Estimated by a model fitted to DFT

Q: What does estimated r2SCAN give for interstitial O atoms in Al (Fm-3m) (fcc)?
A: The migration enthalpy is 0.93 eV.

Task: estimate the ML-estimated HSE06 result for Si at a La site next to Zn substituting for La in hexagonal La2O3 (P-3m1).
Answer: pair binding energy at total charge -4 0.43 eV